| formula | method | interface energy [J/m²] |
|---|---|---|
| CdS(0001) covered by TaCr2 | ML-DFT (r2SCAN) | 0.38 |